Machine-learning estimates, not calculations

- 4H-SiC [P63mc], complex of a chlorine atom occupying a carbon site and chromium on the carbon site: ML-estimated HSE06 (remark: shallow levels aren't counted) thermodynamic charge transition level (+1/0) from the valence band 2.52 eV
- 2H-WS2, nearest-neighbour configuration of substitutional Mg on the W site and a single O interstitial: ML-HSE06 equilibrium binding energy at the valence band's top 1.19 eV
- h-BN [P63/mmc], S in place of one N atom beside a F_N substitution: estimated HSE06 (remark: shallow levels aren't counted) thermodynamic +3/+2 level above the valence band 1.46 eV
- diamond cubic Si [Fd-3m], complex of an extra Ni atom between lattice sites and the Pd-on-Si substitution at nearest-neighbour separation: ML-predicted HSE06 binding energy with the Fermi level at mid-gap 0.5 eV
- bixbyite In2O3 [Ia-3], nearest-neighbor pair of Li at an In site and an I atom occupying an O site: surrogate HSE06 binding energy (positive if they attract) (between neutral defects) 3.96 eV
- α-quartz SiO2, vacancy of O next to interstitial F: estimated HSE06 complex binding energy, v_O(0) + F_i(-1) → v_O–F_i(-1) 0.49 eV
- HfO2 [Pca21], Co in interstitial configuration with charge +1, polar orthorhombic: ML-r2SCAN diffusion barrier 2.07 eV
- cubic Y2O3 [Ia-3], 1NN complex of a single Si atom replacing O with substitutional Sn on the Y site: surrogate HSE06 (remark: shallow levels aren't counted) transition level above valence band (0/-1) 3.44 eV
- zinc-blende GaAs [F-43m], one Ti atom in place of a host Ga atom next to a single In atom replacing Ga: ML-estimated HSE06 complex binding energy for total charge 0 0.02 eV
- rutile SnO2, complex of a Be_Sn substitution and an extra, interstitial C atom: estimated HSE06 energy gain upon Be_Sn(-2) + C_i(+4) → Be_Sn–C_i(+2) 5.64 eV
- GaP, vacancy-assisted N on P sites (with V_P) in the +3 charge state, zinc-blende: surrogate r2SCAN migration energy 2.21 eV
- zinc-blende SiGe, Pt substituting for Si with the V_Ge defect as its nearest neighbour, an ordered alloy: ML-HSE06 complex binding energy for total charge 0 2.41 eV